Machine-learning estimates for possibly hypothetical materials (not simulated directly):

orthorhombic BaSiN₂(010)/rhombohedral KPrTe₂(0001) heterojunction; ML-r2SCAN+rVV10 with HSE06 band edges (remark: 4f levels left out); valence band lineup (BaSiN₂ measured from KPrTe₂): 0.23 eV
Cmc21 ZrGeTe4(010) on P31c Ge3N4(10-10); ML-r2SCAN+rVV10 with HSE06 band edges; valence band lineup (ZrGeTe₄ measured from Ge₃N₄): 1.39 eV
amorphous Mg₀.₈₄Y₀.₁₆O₀.₆₀₉N₀.₃₁₄; ML-DFT (r2SCAN) (remark: a learned potential made the glass); energy of formation (E_form): -2.08 eV/atom
GaAs/In₀.₁₈₇₅Ga₀.₈₁₂₅As₀.₁₂₅Sb₀.₈₇₅ heterojunction, (110) orientation, at the in-plane lattice constant of AlAs₀.₅Sb₀.₅; ML-HSE06 + spin-orbit coupling (remark: this method failed a lab check); valence band lineup (GaAs measured from In₀.₁₈₇₅Ga₀.₈₁₂₅As₀.₁₂₅Sb₀.₈₇₅): -0.68 eV
CuBS2 in P21; ML-DFT (r2SCAN); low-frequency dielectric constant: 10.0
amorphous (In₂O₃)₀.₄₁₈(ZnO)₀.₃₆₉(SnO₂)₀.₂₁₃; ML-r2SCAN+rVV10 (remark: a learned potential made the glass); Young's modulus of elasticity: 109 GPa
NaYIrO4 in Amm2, (001) surface; ML-r2SCAN+rVV10; electron work function: 2.86 eV
FIr3 in Pm-3m, (221) surface; ML-DFT (r2SCAN); electron work function: 5.27 eV
amorphous Zr₃₇Al₃₆H₂₇ (1.558 g/cm3); ML-DFT (r2SCAN) (remark: a learned potential made the glass); ε(0): 14.3
VW₄Si₃(001) surface in Amm2, no. 38; ML-DFT (r2SCAN); electron work function: 4.32 eV
amorphous HfO₂ with a crystalline Pt₃Nb metal gate; ML-DFT (r2SCAN) (remark: a learned potential made the glass; this method failed a lab check); gate electrode EWF: 4.68 eV
rutile-type RuO₂(110) on an orthorhombic Ba₂PdF₆(100) substrate; ML-r2SCAN+rVV10 with HSE06 band edges (remark: this method failed a lab check); φBn: 1.50 eV
CHCuO₂ in Pccn, no. 56; ML-r2SCAN+rVV10; effective mass (holes): 3.21 m₀
Pd₂KF₈ in C2/m, no. 12; ML-hybrid DFT (HSE06); estimated electronic band gap: 0.46 eV
CaAu₆Mg₅ in C2/m, no. 12; ML-DFT (r2SCAN); plasma frequency ωp: 6.38 eV
Ra2HgSnS4 in I-42m, Ra and Hg on each other's sites, charge: 0; ML-DFT (r2SCAN); defect formation energy E_form of a closely spaced antisite pair: 1.69 eV
Nb₄BeC₂ in P3̄m1, no. 164; ML-DFT (PBEsol); estimated electronic band gap: 0.00 eV
SrRhMnBi₂(101̄) surface in P2₁/m, no. 11; ML-r2SCAN+rVV10; electron work function: 3.59 eV
trigonal CaI₂(0001)/cubic GeTe(111) heterojunction; ML-r2SCAN+rVV10 with HSE06 band edges; valence band lineup (CaI₂ measured from GeTe): -2.69 eV
CaZn₃GeN₄ in I4₁/a, no. 88, sulfur incorporated on the nitrogen sublattice; ML-DD-RSH-CAM (remark: further charges may be stable); (0/+) CTL above the VBM: 2.87 eV
PbZr₀.₅Ti₀.₅O₃/SrZr₀.₂₅Ge₀.₇₅O₃ heterojunction, (001) orientation, at the in-plane lattice constant of SrTiO₃; an ML model of a dielectric-dependent hybrid + spin-orbit coupling (remark: this method failed a lab check); conduction band lineup (SrZr₀.₂₅Ge₀.₇₅O₃ measured from PbZr₀.₅Ti₀.₅O₃): 0.55 eV
YC₂ contact on β-Ga₂O₃(2̄01); ML-DFT (r2SCAN); γ_int: -2.93 J/m^2
Mn₂AlGaCo₂Cu in C2/m, no. 12; ML-DFT (r2SCAN); formation energy: -0.24 eV/atom
Y₃Al₂Cu₃Se₂O₆ in Pnma, no. 62, phosphorus incorporated on the oxygen sublattice, in the growth limit that most favours this defect; ML-r2SCAN with HSE06 band edges (remark: further charges may be stable); formation energy ΔEf with the Fermi level at the center of the bandgap: 3.70 eV
aluminum orthophosphate (AlPO₄) in P3₁21, no. 152, (0001) surface, from the bulk band edges; ML-hybrid DFT (HSE06); ionisation energy: 9.66 eV
Li₆CrCo₂GeO₁₀ in P1̄, no. 2; ML-r2SCAN+U; estimated electronic band gap: 0.79 eV
NaCuSi6As6 in P2/m, (20-3) surface, from the bulk band edges; ML-hybrid DFT (HSE06); ionisation energy: 4.94 eV
CsLaIr₄Si₄ in P4/mmm, no. 123; ML-DFT (r2SCAN); plasma frequency ωp: 3.19 eV
KTaO₃/Ba₀.₅Ca₀.₅Sn₀.₇₅Ti₀.₂₅O₃ heterojunction, (001) orientation, at the in-plane lattice constant of KTaO₃; an ML model of a dielectric-dependent hybrid + spin-orbit coupling (remark: this method failed a lab check); conduction band lineup (Ba₀.₅Ca₀.₅Sn₀.₇₅Ti₀.₂₅O₃ measured from KTaO₃): 1.07 eV
In₀.₄₃₇₅Ga₀.₅₆₂₅As₀.₃₇₅Sb₀.₆₂₅/Al₀.₂₅Ga₀.₇₅As₀.₈₇₅Sb₀.₁₂₅ heterojunction, (001) orientation, at the in-plane lattice constant of In₀.₄₃₇₅Ga₀.₅₆₂₅As; ML-HSE06 + spin-orbit coupling (remark: this method failed a lab check); conduction band lineup (Al₀.₂₅Ga₀.₇₅As₀.₈₇₅Sb₀.₁₂₅ measured from In₀.₄₃₇₅Ga₀.₅₆₂₅As₀.₃₇₅Sb₀.₆₂₅): 0.07 eV
high-temperature BaSiO₃(001)/cubic NaBr(110) heterojunction; ML-r2SCAN+rVV10 with HSE06 band edges; valence band lineup (BaSiO₃ measured from NaBr): -0.38 eV
TiAuSb(112̄0) surface in R3̄m, no. 166; ML-DFT (r2SCAN); electron work function: 4.53 eV